Surrogate-model predictions

Crystal; Functional; Work per unit area to separate the interface into two free surfaces [J m-2]
LaRh(010)/ruthenium aluminide (100); ML-estimated r2SCAN+rVV10; 3.16